Machine-learning estimates, not calculations

P63/mmc Nb4AlC3(0001) on P6/mmm YCo5(11-21); surrogate r²SCAN+rVV10; W<sub>sep</sub>: 4.3 J m⁻²
MoGe<sub>2</sub>(001) [Pnma] deposited on NbTe<sub>4</sub>(110) [P4/mcc]; surrogate r²SCAN+rVV10; W<sub>sep</sub>: 1.5 J m⁻²
HfTe<sub>2</sub>(0001) [P-3m1] deposited on Ga(001) [Cmce]; surrogate r²SCAN+rVV10; W<sub>sep</sub>: 0.5 J m⁻²
film of Re(0001) on BaO(110) (rock salt type); surrogate r²SCAN+rVV10 (remark: this method failed a lab check: a work of adhesion's change between two substrates); W<sub>sep</sub>: 1.4 J m⁻²
P42/mnm MgSb2O6(001) on P-3m1 BaMg2Sb2(10-11); surrogate r²SCAN+rVV10; W<sub>sep</sub>: 1.9 J m⁻²
BeAl<sub>2</sub>O<sub>4</sub>(101) [Pnma] deposited on MnTiO<sub>3</sub>(01-12) [R-3]; surrogate r²SCAN+rVV10; W<sub>sep</sub>: 2.1 J m⁻²
TaTe<sub>4</sub>(110) [P4/mcc] deposited on WC(10-10) [P-6m2]; surrogate r²SCAN+rVV10; W<sub>sep</sub>: 0.9 J m⁻²
Si<sub>2</sub>N<sub>2</sub>O(010) [Cmc2<sub>1</sub>] deposited on ZnGeO<sub>3</sub>(0001) [R-3]; surrogate r²SCAN+rVV10; W<sub>sep</sub>: 2.2 J m⁻²
Na(110) [Im-3m] deposited on Mo<sub>3</sub>Ge(111) [Pm-3n]; surrogate r²SCAN+rVV10; W<sub>sep</sub>: 1.5 J m⁻²
In(101) [I4/mmm] deposited on FeB(210) [Pnma]; surrogate r²SCAN+rVV10; W<sub>sep</sub>: 1.7 J m⁻²
TiO<sub>2</sub>(100) [P4<sub>2</sub>/mnm] deposited on Ge(100) [Fd-3m]; surrogate r²SCAN+rVV10; W<sub>sep</sub>: 0.8 J m⁻²
PdSi(011) [Pnma] deposited on BaWO<sub>4</sub>(101) [I4<sub>1</sub>/a]; surrogate r²SCAN+rVV10 (remark: this method failed a lab check: work of separation); W<sub>sep</sub>: 0.8 J m⁻²
P-6m2 TaN(11-20) on C2/m Hf2Te(001); surrogate r²SCAN+rVV10; W<sub>sep</sub>: 2.2 J m⁻²
Pm-3m ScRh3(100) on P63/mmc AuSn(10-10); surrogate r²SCAN+rVV10; W<sub>sep</sub>: 2.8 J m⁻²
LaTe(100) [Fm-3m] deposited on NdCd(111) [Pm-3m]; surrogate r²SCAN+rVV10; W<sub>sep</sub>: 1.2 J m⁻²
LiTa<sub>3</sub>O<sub>8</sub>(110) [C2/c] deposited on GeTe(11-20) [R3m]; surrogate r²SCAN+rVV10; W<sub>sep</sub>: 0.4 J m⁻²
NbB(010) [Cmcm] deposited on LaZn<sub>5</sub>(11-21) [P6/mmm]; surrogate r²SCAN+rVV10; W<sub>sep</sub>: 3.3 J m⁻²
I4/mmm In(110) on C2/m Sc2Si2O7(110); surrogate r²SCAN+rVV10 (remark: this method failed a lab check: work of separation); W<sub>sep</sub>: 0.4 J m⁻²
InF<sub>3</sub>(01-12) [R-3c] deposited on CuGaSe<sub>2</sub>(103) [I-42d]; surrogate r²SCAN+rVV10; W<sub>sep</sub>: 0.8 J m⁻²
film of CuAu(101) on B-ended Mo<sub>2</sub>B(001) (CuAl2 type); surrogate r²SCAN+rVV10 (remark: this method has passed no lab check, and failed one on pairs that react); W<sub>sep</sub>: 3.2 J m⁻²
Ga<sub>2</sub>O<sub>3</sub>(01-12) [R-3c] deposited on Sr<sub>2</sub>GeSe<sub>4</sub>(010) [Ama2]; surrogate r²SCAN+rVV10; W<sub>sep</sub>: 0.8 J m⁻²
BeTe(110) [F-43m] deposited on CuGaSe<sub>2</sub>(103) [I-42d]; surrogate r²SCAN+rVV10; W<sub>sep</sub>: 0.4 J m⁻²
Pm-3m LaZn(111) on F-43m YNiBi(100); surrogate r²SCAN+rVV10 (remark: this method failed a lab check: work of separation); W<sub>sep</sub>: 1.9 J m⁻²
film of Au(111) on MoC(10−11) (tungsten carbide type); surrogate r²SCAN+rVV10 (remark: this method has passed no lab check, and failed one on pairs that react); W<sub>sep</sub>: 2.7 J m⁻²